MgNiF6 (P-1)
functional: ML-r²SCAN+U
electron effective mass: 7.3 m0

CsNdTe₂ (P6₃/mmc, #194)
functional: ML-r²SCAN+rVV10, without spin-orbit coupling, over all directions
electron effective mass: 0.50 m0

P₆PdPt₂ (C2/c, #15)
functional: ML-r²SCAN+rVV10
electron effective mass: 0.36 m0

Mn₂ZnFeAs₂Pb₂O₁₃ (P2₁/c, #14)
functional: ML-r²SCAN+U
electron effective mass: 5.8 m0

K₆ZnSi₃Hg₂S₁₂ (I4̄2m, #121)
functional: ML-r²SCAN+rVV10
electron effective mass: 0.48 m0

YAuOSe (P4/nmm)
functional: ML-r²SCAN
electron effective mass: 0.222 m0

Zr3Sn3Se8S3 (P212121)
functional: ML-r²SCAN+rVV10
electron effective mass: 0.90 m0

Na₃AlSb₂ (Ibam, #72)
functional: ML-r²SCAN+rVV10
electron effective mass: 0.52 m0

IOF₃ (Cmcm, #63)
functional: ML-r²SCAN+rVV10
electron effective mass: 0.92 m0

InGe₂Te (P3̄m1, #164), carriers: both
functional: ML-HSE06 with spin-orbit coupling where it matters, over all directions
electron effective mass: 0.095 m0

Cs₂EuP₄O₁₂ (I4̄, #82)
functional: ML-r²SCAN
electron effective mass: 0.50 m0

Ag₂CuBr₃ (P3m1, #156)
functional: ML-r²SCAN+rVV10
electron effective mass: 0.251 m0

HfNb₄S₈ (Pbca, #61)
functional: ML-HSE06 with spin-orbit coupling where it matters, over all directions
electron effective mass: 0.68 m0

NiAl₈W₇O₃₂ (P2₁/c, #14)
functional: ML-r²SCAN
electron effective mass: 6.2 m0

Sc₂Ga₆SbRuO₁₆ (Cc, #9), carriers: electrons
functional: ML-HSE06 with spin-orbit coupling where it matters
electron effective mass: 5.7 m0

AuScSe₂ (R3̄m, #166)
functional: ML-r²SCAN
electron effective mass: 0.58 m0

Y4N2Se2S (C2/m)
functional: ML-r²SCAN
electron effective mass: 0.83 m0

C₂H₅N₄Cl (P2₁, #4)
functional: ML-r²SCAN+rVV10
electron effective mass: 5.5 m0

K₁₂H₁₂C₂₈BrN₇O₇ (P1̄, #2)
functional: ML-r²SCAN+rVV10
electron effective mass: 4.6 m0

TlCoBF₆ (Imma, #74)
functional: ML-r²SCAN+U
electron effective mass: 13.1 m0

Mg₇ZnGe₆As₂O₂₅ (P1̄, #2)
functional: ML-r²SCAN
electron effective mass: 0.39 m0

V2Co2Pb15S51 (C2221)
functional: ML-r²SCAN+rVV10
electron effective mass: 5.1 m0

KNd(CO3)2 (Pc)
functional: ML-r²SCAN+rVV10
electron effective mass: 2.11 m0

Fe2AlVO6 (P1)
functional: ML-r²SCAN+U
electron effective mass: 7.4 m0